Neural-network predictions

formula  symmetry  functional  electron effective mass mn* (density of states) [m_e]
Ca₇MgZr₇GeF₄₈  P2₁, monoclinic  ML-r²SCAN  13.9
Fe₂CsO₂(BO₃)  Pbam, orthorhombic  ML-r²SCAN+U  14.9
SnY2Se4  Pnma  ML-r²SCAN+rVV10  1.71
YCuSeS  P3̄, trigonal  ML-r²SCAN  1.47
Pb₂SnS₃  Imm2, orthorhombic  ML-r²SCAN+rVV10  0.35
Cs₃YSb₂O₆  P3̄m1, trigonal  ML-r²SCAN  2.30
NaGeCl₃  R3c, rhombohedral  ML-r²SCAN+rVV10  3.1
Ba3Hf2O7  I4/mmm  ML-r²SCAN  1.13
Na₇V₇Hg₇PtO₃₀  P4̄2₁m, tetragonal  ML-r²SCAN+rVV10  2.59
Si8H18O12U  P-1  ML-r²SCAN+rVV10  26.4
LiSn₂Cl₆  C2/m, monoclinic  ML-r²SCAN+U+rVV10  2.10
Li₃CaCuTcF₁₄  Imma, orthorhombic  ML-r²SCAN  12.5